Surrogate-model predictions for real and hypothetical materials (not first-principles results)

When AuZnTe in No. 14 is calculated with ML-r2SCAN+rVV10, the hole eff. mass is 0.4 m_0.

When Pu(TiO3)2 in No. 14 is calculated with ML-DFT-r2SCAN, the hole eff. mass is 9 m_0.

When Sr2Zn2P3 in No. 12 is calculated with ML-DFT-r2SCAN, the hole eff. mass is 0.5 m_0.

We ran ML-DFT-r2SCAN on KInF4 in I4/mcm and found that its hole eff. mass is 10 m_0.